ML-HSE06 predicts that Be_{B} in BN (boron nitride) in P6_3/mmc, No. 194 (remark: further charges may be stable) has a (0/-1) acceptor level above the valence band of 0.69 eV.
ML-HSE06 gives V_{S} in TaTiPbRbS6 in P2_1/m, No. 11 (remark: further charges may be stable) a (0/-1) acceptor level above the valence band of 1.35 eV.
ML-HSE06 predicts that Nb on Sc's site in Sr3ScInSb4 in Pnnm (remark: further charges may be stable) has a (0/-1) acceptor level above the valence band of 0.93 eV.
ML-r²SCAN with HSE06 band edges predicts that Pt_{Zn} in BaZnBO3F in P-6, No. 174 (remark: further charges may be stable) has a (0/-1) acceptor level above the valence band of 4.39 eV.
ML-HSE06 gives Au on Ba's site in BaPb2S3 in Immm (remark: further charges may be stable) a (0/-1) acceptor level above the valence band of 0.23 eV.
ML-r²SCAN with HSE06 band edges predicts that C_{O} in AlTaO4 (aluminum tantalate) in I4_1md, No. 109 (remark: further charges may be stable) has a (0/-1) acceptor level above the valence band of 2.43 eV.
ML-HSE06 predicts that Ni_{Zn} in SnZn2SiP4 in I-4, No. 82 (remark: further charges may be stable) has a (0/-1) acceptor level above the valence band of 1.09 eV.
ML-DD-RSH-CAM gives V_{Se} in Al2Ag2PoSe3 in C2, No. 5 (remark: further charges may be stable) a (0/-1) acceptor level above the valence band of 1.64 eV.
ML-HSE06 predicts that Ni_{Sn} in SnHf3O8 in P2, No. 3 (remark: further charges may be stable) has a (0/-1) acceptor level above the valence band of 1.39 eV.
ML-PBE0 gives Al on Hf's site in HfO2 in Pca21 (remark: further charges may be stable) a (0/-1) acceptor level above the valence band of 1.33 eV.
ML-HSE06 gives Te_{Sb} in half-Heusler PtDySb (remark: further charges may be stable; 4f levels left out) a (0/-1) acceptor level above the valence band of 0.88 eV.
ML-r²SCAN with HSE06 band edges predicts that Lu on Ta's site in LuTaO4 in I41/a (remark: further charges may be stable) has a (0/-1) acceptor level above the valence band of 0.92 eV.
ML-HSE06 gives C_{Se} in GaMg5YSe3S4 in P1, No. 1 (remark: further charges may be stable) a (0/-1) acceptor level above the valence band of 0.65 eV.
ML-HSE06 gives Te_{As} in HgAs2 in Pna2_1, No. 33 (remark: further charges may be stable) a (0/-1) acceptor level above the valence band of 0.98 eV.
ML-HSE06 gives Te on Al's site in Al2SiTe in I-42d (remark: further charges may be stable) a (0/-1) acceptor level above the valence band of 0.83 eV.
ML-HSE06 predicts that Li_{Zn} in AlZnPSe in R3m, No. 160 (remark: further charges may be stable) has a (0/-1) acceptor level above the valence band of 0.41 eV.
ML-DD-RSH-CAM gives C on As's site in Sr3As14 in P21/c (remark: further charges may be stable) a (0/-1) acceptor level above the valence band of 0.57 eV.
ML-HSE06 predicts that Al_{Si} in ZnBa2Si2O7 in C2/c, No. 15 (remark: further charges may be stable) has a (0/-1) acceptor level above the valence band of 1.15 eV.
ML-r²SCAN with HSE06 band edges predicts that interstitial O in Zr3O5(O2) in P21/m (remark: further charges may be stable) has a (0/-1) acceptor level above the valence band of 1.81 eV.
ML-DD-RSH-CAM predicts that Rb on Pa's site in Rb2Pa4O11 in R-3c (remark: further charges may be stable) has a (0/-1) acceptor level above the valence band of 2.02 eV.
ML-HSE06 gives Te vacancy in Mg4Te3Se in C2 (remark: further charges may be stable) a (0/-1) acceptor level above the valence band of 2.92 eV.
ML-HSE06 predicts that Mo_{Bi} in BiMoAgO5 in C2/c, No. 15 (remark: further charges may be stable) has a (0/-1) acceptor level above the valence band of 2.62 eV.
ML-r²SCAN with HSE06 band edges gives F_{S} in BiCdAgS3 in Cm, No. 8 (remark: further charges may be stable) a (0/-1) acceptor level above the valence band of 1.33 eV.
ML-HSE06 gives Ni_{Ca} in CaSiN2 (calcium silicon nitride) in Pbca, No. 61 (remark: further charges may be stable) a (0/-1) acceptor level above the valence band of 2.09 eV.